Calculated results with some random noise added

crystal & space group & case & theory & remark & result \\
\hline
HfO2 & Pca21 & C_O-C_O complex & approximate HSE06 & a level of C_O–C_O may be missing & stabilization energy of the pair in C_O(-1) + C_O(0) → C_O–C_O(-1) 3.82 eV \\
4H-SiC & - & N_C substitutional defect adjacent to a vacant C site & approximate HSE06 & - & binding energy of the complex formed via N_C(+1) + v_C(0) → N_C–v_C(+1) -0.21 eV \\